Sr2GaRuO6 (Fm-3m), (331) surface | ML-DFT-r2SCAN | surface energy per unit area 1.43 J/m^2
ordered Zn0.5Hg0.5S (Imm2) | ML-HSEsol | clamped-ion dielectric permittivity ε(∞) 6.33
NiIrF6 (P-31c), (0001) surface, from the bulk band edges | ML-r²SCAN+U+rVV10 | E_vac − E_VBM 8.64 eV
a-(Al2O3)0.411(B2O3)0.318(Na2O)0.14(SrO)0.131 | ML-DFT-r2SCAN (remark: a learned potential made the glass) | static relative permittivity εr 6.54
β-Ga2O3 (-201) contacted by WSi2 | ML-DFT-r2SCAN | γ_int 0.25 J/m^2
amorphous SiO2/HfO2 stack with an oxide layer whose cations are 75% barium and 25% boron | ML-DFT-r2SCAN (remark: a learned potential made the glass; this method failed a lab check; the HfO2 is largely crystalline) | threshold voltage shift -1.221 V
TlBa2F7 (P21/c) | ML-DFT-HSE06 | clamped-ion dielectric permittivity ε(∞) 2.48
PbUSn2S6 (R3) | ML-r²SCAN+rVV10 | ε(0) 35.7
WPd3 (P63/mmc) | ML-DFT-r2SCAN | ρ(300 K) 31.1 micro-ohm cm
Hf2Pt2Al (P4/mbm), (201) surface | an ML model of the study of adsorption in HSE06 (starting from r²SCAN's structures) | ΔE_ads(CO) at the HSE06 level -1.61 eV
B9H13NO3 (P-1) | ML-DFT-HSE06 | estimated E_gap 5.61 eV
AlSb (001) contacted by Y2In | ML-DFT-r2SCAN | γ_int -0.73 J/m^2
CuAu (101)/Ca-terminated orthorhombic perovskite-type CaZrO3 (010) interface | ML-r²SCAN+rVV10 with HSE06 band edges | φBn 2.45 eV
YMgGa4 (Immm), (010) surface | ML-RPBE | DFT-RPBE adsorption energy E_ads of Cl -1.57 eV
barium nickelate (Pnma), temperature: 300 | ML-DFT-r2SCAN | r2SCAN-BTE orientationally averaged lattice thermal conductivity at room temperature in the isotopically pure limit 12.3 W/m·K
Y8RuAu2 (C2/m) | ML-r²SCAN, quasi-harmonic to first order | r2SCAN-calculated average linear thermal expansivity at room temperature 10.0 10⁻⁶/K
amorphous Zr41Ta31Hf19Ti9 oxide | ML-r²SCAN+rVV10 (remark: a learned potential made the glass) | ρ 6.93 g/cm^3
monolayer ZrSe3 on Ta(111) | ML-r²SCAN+rVV10 | unrelaxed work of separation W_sep 5.35 J/m^2
beryllium oxide (Pnma), (001) surface | ML-DFT-r2SCAN | E_vac − E_VBM 7.27 eV
P63/mmc Zr (0001) grown on Fdd2 TiP2S6 (110) | ML-r²SCAN+rVV10 (remark: this method failed a lab check) | work per unit area to separate the interface into two free surfaces 3.18 J/m^2
amorphous SiO2–Y3Tl interface | ML-DFT-r2SCAN (remark: a learned potential made the glass; this method failed a lab check) | eWF 3.32 eV
Sc2GaSn3 (I41/amd) | ML-DFT-r2SCAN | incompressibility 72 GPa
KSrGeNbO6 (F-43m) | ML-DFT-r2SCAN | incompressibility 197 GPa
InHf9TaO21 (P-4m2) | ML-DFT-r2SCAN | ε_elec from r2SCAN 4.96